formula, functional, remark, barrier height for electrons going from KTaO3 to La0.5Y0.5ScO3 [eV]
KTaO3/La0.5Y0.5ScO3 on SrTiO3(001), an ML model of a dielectric-dependent hybrid + SOC, this method failed a lab check, 2.78